Estimates from a network trained on simulations for known or invented materials (not simulated directly).

rhombohedral Br2Mg [R-3m] | ML-r2SCAN+rVV10 and r2SCAN | polaronic hole mass: 3.38 m_e
monoclinic Ba6SSe3Te2 [C2/m] | ML-r2SCAN+rVV10 and r2SCAN | polaronic hole mass: 1.02 m_e
trigonal Ca2S3Sr [P-3m1] | ML-r2SCAN+rVV10 and r2SCAN | polaronic hole mass: 1.13 m_e
tetragonal GeSe5Sr4 [I4] | ML-r2SCAN+rVV10 and r2SCAN | polaronic hole mass: 2.95 m_e
CaAs2Se4 [C2] | ML-r2SCAN+rVV10 and r2SCAN | polaronic hole mass: 0.92 m_e
monoclinic Si2SnTe6 [P2_1] | ML-r2SCAN+rVV10 and r2SCAN | polaronic hole mass: 0.57 m_e
tetragonal Ga2Se5 [I4/m] | ML-r2SCAN+rVV10 and r2SCAN | polaronic hole mass: 0.86 m_e
tetragonal Ga2SnTe [I-42d] | ML-r2SCAN+rVV10 and r2SCAN | polaronic hole mass: 0.247 m_e
monoclinic ordered TlInTe1.5S0.5 [C2] | ML-r2SCAN+rVV10 and r2SCAN | polaronic hole mass: 0.54 m_e
tetragonal Ag2BeSiTe4 [I-4] | ML-r²SCAN | polaronic hole mass: 0.286 m_e
LaBiO2Se [P21/m] | ML-r²SCAN | polaronic hole mass: 2.28 m_e
monoclinic As2In2S6Se3Sn [P2_1/c] | ML-r2SCAN+rVV10 and r2SCAN | polaronic hole mass: 2.17 m_e
SrAgPaS4 [Imma] | ML-r2SCAN+rVV10 and r2SCAN | polaronic hole mass: 1.70 m_e
orthorhombic Ca2Sb2Sr [Amm2] | ML-r2SCAN+rVV10 and r2SCAN | polaronic hole mass: 0.55 m_e
triclinic GaInS3SeZn [P1] | ML-r²SCAN | polaronic hole mass: 0.91 m_e
orthorhombic As12Ge2Mg6Si3Sn [Pbcm] | ML-r²SCAN | polaronic hole mass: 0.52 m_e
HfNCl [R-3m] | ML-r2SCAN+rVV10 and r2SCAN | polaronic hole mass: 1.42 m_e
Sr5P3F [I4/mcm] | ML-r2SCAN+rVV10 and r2SCAN | polaronic hole mass: 0.91 m_e
orthorhombic BaGeN2 [Cmce] | ML-r²SCAN | polaronic hole mass: 2.61 m_e
orthorhombic O2SrZn [Pmc2_1] | ML-r²SCAN | polaronic hole mass: 8.1 m_e
monoclinic AsCaSe [P2_1/c] | ML-r²SCAN | polaronic hole mass: 0.56 m_e
orthorhombic Cd2Se3Zn [Imm2] | ML-r²SCAN | polaronic hole mass: 0.56 m_e
tetragonal Rh2Se10SrZn6 [I4/mcm] | ML-r2SCAN+rVV10 and r2SCAN | polaronic hole mass: 1.20 m_e
rhombohedral Sb2SeTe2 [R3m] | ML-r2SCAN+rVV10 and r2SCAN | polaronic hole mass: 0.201 m_e
MgGa4P4Se [Pmc21] | ML-r²SCAN | polaronic hole mass: 0.73 m_e
La8Pd3S15O3 [Fddd] | ML-r2SCAN+rVV10 and r2SCAN | polaronic hole mass: 2.02 m_e
orthorhombic CoSSb [Pca2_1] | ML-r²SCAN | polaronic hole mass: 0.67 m_e
rhombohedral As4Cu6Se12Zn3 [R3] | ML-r²SCAN | polaronic hole mass: 0.57 m_e
monoclinic ordered AgGaTe1.5S0.5 [C2] | ML-r2SCAN+rVV10 and r2SCAN | polaronic hole mass: 0.271 m_e
BaCaTi2N4 [P4mm] | ML-r²SCAN | polaronic hole mass: 1.22 m_e
rhombohedral BiGaSe3 [R3m] | ML-r2SCAN+rVV10 and r2SCAN | polaronic hole mass: 0.88 m_e
Tl3InSb2Te2Se4 [C2/m] | ML-r2SCAN+rVV10 and r2SCAN | polaronic hole mass: 0.276 m_e